Output of a DFT surrogate:

formula & symmetry & functional & refractive index at long wavelengths \\
\hline
SnTeAs2 & P6_3, hexagonal & ML-r²SCAN+rVV10 shifted to the HSE06 gap & 4.6 \\
CdFe2I2F6 & P-3 & ML-r²SCAN+U+rVV10 shifted to the HSE06 gap & 1.8 \\
La3ScO6 (lanthanum scandium oxide) & Cmc2_1, orthorhombic & ML-r²SCAN shifted to the HSE06 gap+SOC & 2.0 \\
BiScCrO6 (bismuth scandium chromium oxide) & Pm, monoclinic & ML-r²SCAN shifted to the HSE06 gap & 2.4 \\
KNaF2 & R-3m & ML-r²SCAN shifted to the HSE06 gap & 1.37 \\
LaGdGeCl2 & P3m1, trigonal & ML-r²SCAN+rVV10 shifted to the HSE06 gap & 3.4 \\
KNaPd2O4 & P31m & ML-r²SCAN shifted to the HSE06 gap & 2.4 \\
Na2RbRhF6 & Fm-3m & ML-r²SCAN shifted to the HSE06 gap & 1.47 \\
In3FeO6 (indium iron oxide) & Cmc2_1, orthorhombic & ML-r²SCAN+U shifted to the HSE06 gap & 2.1 \\
K4YNp3O12 (potassium yttrium neptunium oxide) & Im-3m, cubic & ML-r²SCAN shifted to the HSE06 gap & 2.0 \\
NaH2SeI & Pmma, orthorhombic & ML-r²SCAN+rVV10 shifted to the HSE06 gap & 1.8 \\
LiAgAt2 & P3m1, trigonal & ML-r²SCAN shifted to the HSE06 gap+SOC & 2.2 \\
MgNi2(PO4)2 & C2/c, monoclinic & ML-r²SCAN+U shifted to the HSE06 gap & 1.7 \\
Sc3InSe6 (scandium indium selenide) & P2, monoclinic & ML-r²SCAN+rVV10 shifted to the HSE06 gap & 2.9 \\
CsRbPdSe2 & Imm2 & ML-r²SCAN+rVV10 shifted to the HSE06 gap & 2.4 \\
K3Y2AcS6 & P-1 & ML-r²SCAN+rVV10 shifted to the HSE06 gap & 2.1 \\
MnMo2O4 & Fd-3m & ML-r²SCAN+U shifted to the HSE06 gap & 2.3 \\
CsAgSb2Cl8 & P-1, triclinic & ML-r²SCAN shifted to the HSE06 gap+SOC & 2.0 \\
K3AuSe2 (potassium gold selenide) & R-3c, rhombohedral & ML-r²SCAN+rVV10 shifted to the HSE06 gap & 2.0 \\
Li2S (lithium sulfide) & Fm-3m, cubic & ML-r²SCAN shifted to the HSE06 gap & 1.9 \\
SrB4S7 & Pmn2_1, orthorhombic & ML-r²SCAN shifted to the HSE06 gap & 2.4 \\
KNpTlCuTe4 & P2_1/m, monoclinic & ML-r²SCAN+rVV10 shifted to the HSE06 gap & 3.4 \\
BaBe2As2 & I4/mcm & ML-r²SCAN+rVV10 shifted to the HSE06 gap & 3.0 \\
Sr3NF3 & P2_1/m, monoclinic & ML-r²SCAN shifted to the HSE06 gap & 1.8 \\